Estimates, from a fitted model

For each compound: ML-estimated band gap [eV]; ML-estimated formation energy [eV per atom]; ML-estimated highest phonon frequency [cm⁻¹]; ML-estimated linear thermal expansion coefficient [10⁻⁶/K]
Bi$_{4}$Sn$_{5}$Ni$_{3}$Se$_{17}$ = 0.62, -0.40, 230, 14
Li$_{0.94}$Zn$_{0.06}$NbO$_{3}$ = 3.82, -2.77, 850, 14
ordered Zn$_{0.5}$Hg$_{1.5}$SeBr$_{0.5}$Cl$_{1.5}$ = 2.33, -0.76, 330, 24
NbTiF$_{4}$ (I4$_{1}$md, No. 109) = 1.67, -2.98, 560, 10
ordered CuSe$_{0.5}$S$_{1.5}$ = 1.15, -0.18, 420, 14
PbSb0.97Bi0.03O2I = 2.46, -1.17, 550, 18
Ge$_{2}$Sb$_{2}$Te$_{4}$S = 0.65, -0.21, 230, 17
GaLiSe$_{4}$Ge = 2.44, -0.74, 350, 11
BaV0.06Co0.94O3 = 1.16, -2.10, 700, 13
RuFe$_{3}$O$_{7}$ = 1.27, -1.52, 740, 8
Li$_{2}$SnI$_{5.11}$Cl$_{0.89}$ (Fm-3m, No. 225) = 1.45, -0.95, 300, 35
TaTiFeS$_{6}$ = 0.64, -1.09, 390, 15
Ru$_{2}$Ba$_{2}$O$_{7}$ = 0.51, -1.97, 720, 13
Tb$_{3}$BS$_{6}$ = 2.46, -1.90, 670, 11
Nb$_{4}$Na$_{2}$S$_{4}$O$_{19}$ = 3.46, -2.13, 1100, 17
MnBi$_{2}$MgO$_{5}$ (P2$_{1}$/c, No. 14) = 2.07, -1.83, 640, 10